Machine-learning estimates, not calculations

Q: What does ML-predicted r2SCAN+rVV10 give for the fcc Co (110)/hexagonal CdS (101̄0) interface (remark: this method failed a lab check: work of separation)?
A: The work of interfacial separation is 1.72 J/m².

Task: estimate the ML-predicted r2SCAN+rVV10 result for Ama2 Sr2SnS4(100) on Fd-3m Ca2Ta2O7(110).
Answer: work of interfacial separation 0.62 J/m²

Q: What does ML-predicted r2SCAN+rVV10 give for the CoSi₂ (111)/HoS (100) interface?
A: The work of interfacial separation is 1.7 J/m².

Task: estimate the ML-predicted r2SCAN+rVV10 result for P63/mmc Tc(10-10) on P212121 BeO2H2(001) (remark: this method failed a lab check: work of separation).
Answer: work of interfacial separation 0.83 J/m²